A fitted model's guesses for possibly hypothetical materials:

When P21/c As2Se3(010) on Fm-3m PbS(100) is calculated with ML-r²SCAN+rVV10 with HSE06 band edges, the conduction band step from PbS to As2Se3 is 0.35 eV.